hexagonal TlSc₄Se₃ (P6₃/mmc) | ML-r2SCAN | magnetic moment 0.00 Bohr magnetons per atom
Zr3Al5Si2P5 (P-1) | ML-r2SCAN+rVV10 | Debye temp. 520 K
rhombohedral Ag₂SiTeO₆ (R3) | ML-r2SCAN with spin–orbit coupling | conduction band spin-splitting energy 0 meV
hexagonal Ti₆CoIn₂ (P-62m) | ML-r2SCAN | abs((N_↑ − N_↓)/(N_↑ + N_↓)) at E_F 0 %